{"compound": "(Sc2O3)0.562(MgO)0.344(TiO2)0.094 glass", "method": "ML-r²SCAN+rVV10", "remark": "a learned potential made the glass", "Young's modulus [GPa]": 135}
{"compound": "Co59Ta41 glass (at.%)", "method": "ML-r2SCAN meta-GGA", "remark": "a learned potential made the glass; the modulus is about 15% above a fully relaxed glass's", "Young's modulus [GPa]": 164}
{"compound": "(GeO2)0.93(PbO)0.07 glass", "method": "ML-r²SCAN+rVV10", "remark": "a learned potential made the glass", "Young's modulus [GPa]": 42.2}
{"compound": "(TeO2)0.788(In2O3)0.133(Ga2O3)0.079 glass", "method": "ML-r²SCAN+rVV10", "remark": "a learned potential made the glass", "Young's modulus [GPa]": 52.6}
{"compound": "(SnO2)0.684(Al2O3)0.23(In2O3)0.086 glass", "method": "ML-r²SCAN+rVV10", "remark": "a learned potential made the glass", "Young's modulus [GPa]": 140}
{"compound": "amorphous Ti46Ta42Ge12 oxide", "method": "ML-r²SCAN+rVV10", "remark": "a learned potential made the glass", "Young's modulus [GPa]": 96}
{"compound": "Ti6Sb39Se55 glass (at.%)", "method": "ML-r²SCAN+rVV10", "remark": "a learned potential made the glass", "Young's modulus [GPa]": 21.4}
{"compound": "(ZnO)0.564(SnO2)0.379(In2O3)0.026(GeO2)0.031 glass", "method": "ML-r²SCAN+rVV10", "remark": "a learned potential made the glass", "Young's modulus [GPa]": 111}